Estimated by a model fitted to DFT

At the surrogate r2SCAN+rVV10 level, a hexagonal titanium(0001)/monoclinic zirconium molybdate (20-1) junction (remark: this method failed a lab check: work of separation) shows an interface separation energy of 4.89 J m⁻².